ML estimates for materials that may not exist (not simulated directly).

Calculations on Ba4Li3La2Sb3O16 [I-4m2] with ML-r²SCAN yield an electronic permittivity of 3.85.

Calculations on Cr3Se2SO6 [C2/c] with ML-r²SCAN+rVV10 yield an electron effective mass of 1.39 electron masses.

With ML-r²SCAN+rVV10, we obtain for the Zr(10-10)/1L HfS2 contact a unrelaxed work of separation of 2.88 J/m².

Calculations on Mn3NiSb2O12 [Cm] with ML-r²SCAN+U+rVV10 yield a shear modulus of 84 GPa.

With ML-r²SCAN+rVV10 with HSE06 band edges, we obtain for R-3c Al6Ge5(11-20) on P-3m1 CaI2(0001) a valence offset (film less substrate) of 2.27 eV.

With ML-DD-RSH-CAM, we obtain for a sulfur monovacancy (V_S) in RbRh5S8 [C2/m] (remark: further charges may be stable) a transition level above valence band (0/-1) of 0.92 eV.

Calculations on the interface between TlRu and amorphous SiO2 with ML-r²SCAN (remark: a learned potential made the glass) yield a unrelaxed work of separation of 0.10 J/m².

Calculations on Ti2Rh3Si(10-12) [P63/mmc] with ML-RPBE yield an adsorption energy of S by RPBE of -2.33 eV.